Rough figures, taken from calculations and perturbed at random.

The approximate hybrid DFT (HSE06) prediction for the ΔE_seg (InP bulk → interface) of F_i at the In0.5Ga0.5As/InP(001) heterointerface (incorporated dose: 1.43x10^14 at/cm2) is about -0.13 eV.
For F in an interfacial interstitial site of the GaAs/Ge(001) heterostructure (incorporated dose: 1.55x10^14 at/cm2), the approximate hybrid DFT (HSE06) interface segregation energy E_seg with respect to bulk Ge is -0.5 eV.
What does approximate hybrid DFT (HSE06) give for the ΔE_seg (InP bulk → interface) of substitutional Be on the Ga or In site at the In0.5Ga0.5As/InP(001) heterointerface (incorporated dose: 1.43x10^14 at/cm2)? about -0.30 eV.
Note that the approximate DFT (r2SCAN) ΔE_seg (GaN bulk → interface) for Sn in place of Al or Ga at the interface of AlN on GaN(0001) (2.85×10¹⁴ per cm²) is about 0.09 eV.
Going by approximate DFT (r2SCAN), the ΔE_seg (Si0.75Ge0.25 bulk → interface) for Sn_Ge or Sn_Si at the Si0.75Ge0.25/Si(001) interface (incorporated dose: 0.42x10^14 at/cm2) (remark: the alloy is an ordered stand-in) should be 0.04 eV.
We report the approximate hybrid DFT (HSE06) ΔE_seg (InP bulk → interface) for C in place of As or P at the interface of In0.5Al0.5As on InP(001) (1.43×10¹⁴ per cm²) as -0.36 eV.
The interface segregation energy E_seg with respect to bulk Si for In in place of Ge or Si at the interface of Si0.75Ge0.25 on Si(001) (1.69×10¹⁴ per cm²) (remark: the alloy is an ordered stand-in), according to approximate DFT (r2SCAN), is -0.14 eV.
Question: For substitutional Sc on the Al or Ga site at the Al0.5Ga0.5As/GaAs(001) heterointerface (incorporated dose: 1.56x10^14 at/cm2), what is the ΔE_seg (GaAs bulk → interface) in approximate DFT (r2SCAN)? Answer: about -0.13 eV.
When Sn_Ge or Sn_Si at the Si0.5Ge0.5/Si(001) interface (incorporated dose: 0.84x10^14 at/cm2) (remark: the alloy is an ordered stand-in) is treated with approximate DFT (r2SCAN), the interface segregation energy E_seg with respect to bulk Si is -0.05 eV.
In the approximate DFT (r2SCAN) description of Sb_Ge or Sb_Si at the Ge/Si0.25Ge0.75(001) heterointerface (incorporated dose: 0.79x10^14 at/cm2) (remark: the alloy is an ordered stand-in), the ΔE_seg (Si0.25Ge0.75 bulk → interface) is about 0.0 eV.
With the approximate DFT (r2SCAN) functional, the ΔE_seg (GaN bulk → interface) for the S-on-N substitutional defect at the interface of AlN on (0001)-oriented GaN (incorporated dose: 2.85x10^14 at/cm2) works out to about 0.07 eV.
Result for substitutional Mg on the Al or Ga site at the Al0.25Ga0.75As/GaAs(001) heterointerface (incorporated dose: 1.56x10^14 at/cm2), approximate DFT (r2SCAN) level, ΔE_seg (GaAs bulk → interface): about -0.05 eV.
Question: For substitutional Mn on the Ga or In site at the In0.5Ga0.5P/GaAs(001) heterointerface (incorporated dose: 1.56x10^14 at/cm2), what is the ΔE_seg (GaAs bulk → interface) in approximate hybrid DFT (HSE06)? Answer: about -0.2 eV.
